# Learned estimates of DFT results for materials that may not exist

Formula, Symmetry, Case, Functional, Remark, Result
melt-quenched amorphous GeSbSe (atomic ratio Ge:Sb:Se = 22:8:70), -, -, ML-r2SCAN with HSE06's shift, a learned potential made the glass; this method failed a lab check, predicted Tauc bandgap E_g 1.69 eV
LiCl(100) (Fm-3m) deposited on Ti5Si3(0001) (P6_3/mcm), -, -, ML-r2SCAN+rVV10, this method failed a lab check, ideal work of separation (W_sep) 0.83 J/m²
amorphous B91Nb9, -, -, ML-r2SCAN, a learned potential made the glass; the modulus is about 15% above a fully relaxed glass's, Young's modulus E 259 GPa
ordered Rb0.4Na0.6LuO2, "R-3m, No. 166", -, ML-HSE06, -, high-frequency dielectric constant 3.26
Zr2FeSb3, "P-4m2, No. 115", -, ML-HSE06, -, predicted band-gap energy 0.00 eV
film of CuAlO2(01-12) (R-3m) on Al2O3(0001) (R-3c), -, -, ML-r2SCAN+rVV10 with HSE06 band edges, -, hole barrier from CuAlO2 into Al2O3 2.19 eV
LuGaSb2, "I-42d, No. 122", "neutral missing Ga atom (V_Ga), gallium chemical potential at its upper limit", ML-r2SCAN, -, E_f 1.38 eV
Li2HfMoO6, R3, temperature: 300, ML-r2SCAN, -, "isotropic average of the lattice thermal conductivity tensor at 300 K without isotopic disorder (phonon Boltzmann equation, r2SCAN meta-GGA) 3.9 W m-1 K-1"
HgRuF6, "R-3, No. 148", -, ML-r2SCAN, -, formation enthalpy -1.81 eV/atom
Sc5HfP6, "C2/m, No. 12", -, ML-r2SCAN, -, predicted band-gap energy 0.00 eV
TaS2(0001) (P6_3/mmc) deposited on LaS(100) (Fm-3m), -, -, ML-r2SCAN+rVV10, this method failed a lab check, ideal work of separation (W_sep) 2.03 J/m²
Ca3TmRh8, "R3m, No. 160", -, ML-r2SCAN, -, modulus of rigidity (G) 57 GPa
RhPd2Pt9, "P4/mmm, No. 123", -, ML-r2SCAN, -, resistivity ρ at 300 K 14.4 μΩ·cm
TmNbO4, P2/c, -, ML-r2SCAN, -, static dielectric constant 18.4
amorphous SiO2/HfO2 with an oxide layer of 75% Dy and 25% Zr, -, -, ML-r2SCAN, a learned potential made the glass; this method failed a lab check; the HfO2 is largely crystalline, gate threshold voltage shift -0.311 V
TlInV2O8, "C2/m, No. 12", -, ML-r2SCAN, -, m_h* 2.08 m_0